CuPtPd2 (P4/mmm) / ML-DFT (r2SCAN) / d ln M/d ln V 4.51